Surrogate-model predictions

trigonal NiTe2 (0001) grown on cubic ScSe (100) by ML-predicted r2SCAN+rVV10 => work of separation 0.98 J/m2
hexagonal NiSb (10-11) grown on fcc Ag (100) by ML-predicted r2SCAN+rVV10 => work of separation 2.21 J/m2
cubic ScAl3 (110) grown on tetragonal BiOBr (001) by ML-predicted r2SCAN+rVV10 (remark: this method failed a lab check: work of separation) => work of separation 0.55 J/m2
tetragonal TiAlN2 (110) [rock salt (100)] grown on emplectite BiCuS2 (001) by ML-predicted r2SCAN+rVV10 (remark: this method failed a lab check: work of separation) => work of separation 1.12 J/m2
fcc Al (111) grown on rhombohedral KPrS2 (10-14) by ML-predicted r2SCAN+rVV10 (remark: this method failed a lab check: work of separation) => work of separation 0.56 J/m2
CsCl-type TbZn (110) grown on trigonal Zr5Te6 (11-20) by ML-predicted r2SCAN+rVV10 => work of separation 1.83 J/m2
P63/mmc Ti2AlC(0001) on Im-3m Cs(110) by ML-predicted r2SCAN+rVV10 => work of separation 0.71 J/m2
orthorhombic Ba2ZnSb2 (110) grown on β-YSF (0001) by ML-predicted r2SCAN+rVV10 => work of separation 0.81 J/m2
hexagonal Ru (10-11) grown on orthorhombic SrCO3 (101) by ML-predicted r2SCAN+rVV10 (remark: this method failed a lab check: work of separation) => work of separation 0.76 J/m2
bcc W (110) grown on trigonal SrMg2Bi2 (0001) by ML-predicted r2SCAN+rVV10 (remark: this method failed a lab check: work of separation) => work of separation 1.94 J/m2
rhombohedral Ti5Al2C3 (0001) grown on hexagonal Mg (10-11) by ML-predicted r2SCAN+rVV10 => work of separation 2.59 J/m2
tetragonal CrO2 (101) grown on hcp Tl (0001) by ML-predicted r2SCAN+rVV10 => work of separation 1.12 J/m2
rutile RuO2 (110) grown on monoclinic Pt5Se4 (001) by ML-predicted r2SCAN+rVV10 => work of separation 0.91 J/m2
RuAl (110) on a SnO2 (100) substrate by ML-predicted r2SCAN+rVV10 (remark: this method failed a lab check: a work of adhesion's change between two substrates) => work of separation 2.87 J/m2
orthorhombic AuSn4 (001) grown on hcp Os (0001) by ML-predicted r2SCAN+rVV10 => work of separation 2.7 J/m2
Pb (001) on a LaScO3 (100) substrate by ML-predicted r2SCAN+rVV10 (remark: this method failed a lab check: a work of adhesion's change between two substrates) => work of separation 0.57 J/m2
monoclinic Ni3Sn4 (100) grown on L21 Co2FeAl (111) by ML-predicted r2SCAN+rVV10 => work of separation 3.63 J/m2
fcc Pt (110) grown on monoclinic ZnWO4 (010) by ML-predicted r2SCAN+rVV10 (remark: this method failed a lab check: work of separation) => work of separation 1.14 J/m2
cubic SrZrO3 (100) grown on hexagonal LaSeF (10-10) by ML-predicted r2SCAN+rVV10 => work of separation 1.21 J/m2
TiAl (101) on a Li2CO3 (001) substrate by ML-predicted r2SCAN+rVV10 (remark: this method failed a lab check: a work of adhesion's change between two substrates) => work of separation 0.67 J/m2
cubic CaSe (100) grown on rhombohedral CsICl2 (11-20) by ML-predicted r2SCAN+rVV10 => work of separation 0.27 J/m2
rhombohedral Ni3Se2 (10-11) grown on PuBr3-type DyCl3 (001) by ML-predicted r2SCAN+rVV10 (remark: this method failed a lab check: work of separation) => work of separation 0.38 J/m2
fcc Au (111) grown on tetragonal ZnSiAs2 (110) by ML-predicted r2SCAN+rVV10 (remark: this method failed a lab check: work of separation) => work of separation 1.36 J/m2
Fm-3m Rh(111) on Immm K2PtS2(011) by ML-predicted r2SCAN+rVV10 (remark: this method failed a lab check: work of separation) => work of separation 1.17 J/m2